Within ML-r²SCAN with HSE06 band edges, the TiOs/CdSe(10$\bar{1}$0) metal-semiconductor junction (remark: this method failed a lab check) is found to have an electron Schottky barrier of -0.20 eV. the Ir$_2$Si/CdS(0001) metal-semiconductor junction was studied in ML-r²SCAN with HSE06 band edges (remark: this method failed a lab check), where its electron Schottky barrier equals 0.38 eV. the HfC/6H-SiC(000$\bar{1}$) metal-semiconductor junction was studied in ML-r²SCAN with HSE06 band edges (remark: this method failed a lab check), where its electron Schottky barrier equals 0.13 eV. Within ML-r²SCAN with HSE06 band edges, TaPd3 on Si(110), with segregated Ge (remark: this method failed a lab check) is found to have an electron Schottky barrier of 0.57 eV. ScCo on Si(001), with segregated Ti was studied in ML-r²SCAN with HSE06 band edges (remark: this method failed a lab check), where its electron Schottky barrier equals 0.19 eV. the TaNi$_2$Ga/ZnO(0001) metal-semiconductor junction was studied in ML-r²SCAN with HSE06 band edges (remark: this method failed a lab check), where its electron Schottky barrier equals -0.74 eV. Within ML-r²SCAN with HSE06 band edges, the YGe/InP(001) metal-semiconductor junction (remark: this method failed a lab check) is found to have an electron Schottky barrier of 0.11 eV. the TaC/ZnO(000$\bar{1}$) metal-semiconductor junction was studied in ML-r²SCAN with HSE06 band edges (remark: this method failed a lab check), where its electron Schottky barrier equals -0.02 eV.